| compound | symmetry | system | functional | result |
|---|---|---|---|---|
| O6 Te1 Y2 | I4₁/acd, no. 142 | T = 300 K | ML-r2SCAN | isotopically pure lattice thermal conductivity 4.7 W/(m K) |
| Mg1 O5 Si1 Sn1 | Pnma, no. 62 | - | ML-r2SCAN | mean lattice thermal conductivity with one isotope of each element at 300 K by the Boltzmann equation in r2SCAN 4.1 W/(m K) |
| Cu2 Hg1 S1 Te3 V1 | Cm, no. 8 | - | ML-r²SCAN+rVV10 | mean lattice thermal conductivity with one isotope of each element at 300 K by the Boltzmann equation in r2SCAN 1.24 W/(m K) |
| Ge1 Ni3 O12 Si2 Zn3 | P1̄, no. 2 | T = 300 K | ML-r2SCAN | isotopically pure lattice thermal conductivity 8.4 W/(m K) |